Compound; Theory; Remark; Modulus of elasticity [GPa]
amorphous Ta48Ti30P22 (mass density 2.763 g cm⁻³); ML-r2SCAN+rVV10; a learned potential made the glass; 207
amorphous Te75As18P7; ML-r2SCAN+rVV10; a learned potential made the glass; 19
amorphous Si61Ga39; ML-r2SCAN+rVV10; a learned potential made the glass; 98
amorphous In2O3-SiO2-SnO2-Al2O3 (molar ratio 51.6:20.6:20.6:7.1); ML-r2SCAN+rVV10; a learned potential made the glass; 107
amorphous Pt69Na17Al14 oxide; ML-r2SCAN+rVV10; a learned potential made the glass; 75
amorphous Zr67La24Al9 at 3.052 g/cm³; ML-r2SCAN+rVV10; a learned potential made the glass; 90
amorphous Si0.67Al0.33O1.5N0.22; ML-r2SCAN+rVV10; a learned potential made the glass; 103
amorphous Si68Mg32 oxynitride with 42% N; ML-r2SCAN+rVV10; a learned potential made the glass; 144
amorphous Si68C14N9B9 at 2.429 g/cm³; ML-r2SCAN+rVV10; a learned potential made the glass; 148
amorphous Si56Ca32Y12 oxynitride with 20% N; ML-r2SCAN+rVV10; a learned potential made the glass; 93
amorphous Mg10Se46Te44; ML-r2SCAN+rVV10; a learned potential made the glass; 20
amorphous Si83Sr10Te7 oxynitride with 31% N; ML-r2SCAN+rVV10; a learned potential made the glass; 99
amorphous Te48As29Ge23; ML-r2SCAN+rVV10; a learned potential made the glass; 22
amorphous P63Co22Y15; ML-DFT (r2SCAN); "a learned potential made the glass; the modulus is about 15% above a fully relaxed glass's"; 106
amorphous Te86In10Se4; ML-r2SCAN+rVV10; a learned potential made the glass; 20
amorphous Zn48Sn44Zr8 oxide; ML-r2SCAN+rVV10; a learned potential made the glass; 117